formula	space group	method	result
monoclinic U2Sr2TeClF12	P21/c, no. 14	ML-r2SCAN+U	distance to the next conduction band of its spin 0.00 eV
monoclinic In2YSr3O8	Cm, no. 8	ML-r2SCAN+U	electron mass (along c) 3.9 m_e
Chevrel-phase Mo6SnSe8	-	ML-r2SCAN	interband ε2 (3 eV) 15.8
tetragonal Sr3KC2IN14	I4/mmm, no. 139	ML-r2SCAN+rVV10	zero point energy 98 meV/atom